Machine-learning estimates, not calculations

Cd at a site normally held by Si and a single Al atom replacing C on neighbouring sites in 4H-SiC (space group P63mc) was studied in ML-predicted HSE06, where its binding energy at E_F = mid-gap equals 0.97 eV.
A single Mg atom replacing Hf next to the Co interstitial in monoclinic HfO2 was studied in ML-HSE06, where its binding energy (positive if they attract) (Mg_Hf(-2) + Co_i(+2) → Mg_Hf–Co_i(0)) equals 1.8 eV.